According to ML-r2SCAN+rVV10 with HSE06 band edges, the InNbO₄(110)/Li₃As(0001) heterojunction has a band offset VBM(InNbO₄) − VBM(Li₃As) of -3.76 eV.
At the ML-r2SCAN+rVV10 with HSE06 band edges level, the ScPO₄(110)/CaAl₄O₇(110) heterojunction shows a band offset VBM(ScPO₄) − VBM(CaAl₄O₇) of -1.13 eV.
According to ML-r2SCAN+rVV10 with HSE06 band edges, the KNdTe₂(10-14)/CaO₂(001) heterojunction (remark: 4f levels left out) has a band offset VBM(KNdTe₂) − VBM(CaO₂) of 2.28 eV.
According to ML-r2SCAN+rVV10 with HSE06 band edges, P-3m1 Pr2O2Se(0001) on Fd-3m Si(100), fit 2 (remark: 4f levels left out) has a band offset VBM(Pr₂O₂Se) − VBM(Si) of -1.46 eV.
At the ML-r2SCAN+rVV10 with HSE06 band edges level, I-43d Bi4Si3O12(110) on Pnma P2O5(100) shows a band offset VBM(Bi₄Si₃O₁₂) − VBM(P₂O₅) of 3.34 eV.
At the ML-r2SCAN+rVV10 with HSE06 band edges level, the triclinic HfZrO₄(001) [baddeleyite (001)]/Si₂CN₄(100) heterojunction shows a band offset VBM(HfZrO₄) − VBM(Si₂CN₄) of -1.16 eV.
At the ML-r2SCAN+rVV10 with HSE06 band edges level, P-3m1 La2O2S(01-11) on P21/c Ca3WO6(001) shows a band offset VBM(La₂O₂S) − VBM(Ca₃WO₆) of 1.31 eV.
At the ML-r2SCAN+rVV10 with HSE06 band edges level, the KCl(100)/monoclinic BiVO₄(110) heterojunction shows a band offset VBM(KCl) − VBM(BiVO₄) of -0.78 eV.
According to ML-r2SCAN+rVV10 with HSE06 band edges, the Ba₂SnO₄(001)/HgCdTe₂(100) [zincblende (110)] heterojunction has a band offset VBM(Ba₂SnO₄) − VBM(HgCdTe₂) of -1.57 eV.
According to ML-r2SCAN+rVV10 with HSE06 band edges, the PbZrO₃(100)/AgRhO₂(01-12) [R-3m] heterojunction has a band offset VBM(PbZrO₃) − VBM(AgRhO₂) of -0.06 eV.
According to ML-r2SCAN+rVV10 with HSE06 band edges, the NaF(100)/LaOCl(001) heterojunction has a band offset VBM(NaF) − VBM(LaOCl) of -0.74 eV.
At the ML-r2SCAN+rVV10 with HSE06 band edges level, the CdTe(110)/GeSb₂Te₄(0001) heterojunction shows a band offset VBM(CdTe) − VBM(GeSb₂Te₄) of -0.65 eV.